Formula, Space group, Functional, Elastic stiffness constant C11 [GPa]
BaIn2Rh2, P4/mbm, ML-r²SCAN, 130
Ba3MgPd5Zn9Zr3, Pccm, ML-r²SCAN, 109
Be3F9KMg, P-6c2, ML-r²SCAN, 88
AlBaO6ScTe, P-4m2, ML-r²SCAN, 250
N4TiY3, Pm-3m, ML-r²SCAN, 379
Al2Mn5Si3, C2/m, ML-r²SCAN, 253
Te4TiZn2, Cm, ML-r²SCAN+rVV10, 65
Re3FeIr2, P-6m2, ML-r²SCAN+rVV10, 599
CaH2, Fm-3m, ML-r²SCAN, 93
NiSb4Y, Cmcm, ML-r²SCAN, 112
In7CuSb16Ru8, P-3m1, ML-r²SCAN+rVV10, 169
CoGd3Zn, C2/m, ML-r²SCAN, 79
AuBa2NRh, P4/mmm, ML-r²SCAN, 105
CRhSiV2, P4/mmm, ML-r²SCAN, 428
KFeP2IrO8, P42/mnm, ML-r²SCAN, 166
GeRh4Se3, I4/mmm, ML-r²SCAN+rVV10, 220
Sc2Se3Sr, P-3m1, ML-r²SCAN+rVV10, 120
Hf2Rh3Zr2, C2/m, ML-r²SCAN, 216
La2CuPt3Ge4, P-4m2, ML-r²SCAN, 195
LaGaGeRuRh, I-4m2, ML-r²SCAN, 207
Ti6IrAl5, Immm, ML-r²SCAN, 199
BiGa2LaNi2, P-3m1, ML-r²SCAN, 153
Ca2La3Rh2, C2/m, ML-r²SCAN, 54
Ca2Fe3O6, R3, ML-r²SCAN+U, 242
NNi3Zn, Pm-3m, ML-r²SCAN, 356
CaIn2RuZr2, P4/mmm, ML-r²SCAN, 146
GeIn8Pd2, C2/m, ML-r²SCAN, 91
BiSc5Se4, I4/m, ML-r²SCAN, 148
H2Mg3O10Si3, P-1, ML-r²SCAN, 190
Bi5CaEuSnTa8Zn2, I4mm, ML-r²SCAN+rVV10, 155
Ge3Mg6Sc2, P-62m, ML-r²SCAN, 119
ScMnGa8FeSn, P4/mmm, ML-r²SCAN, 151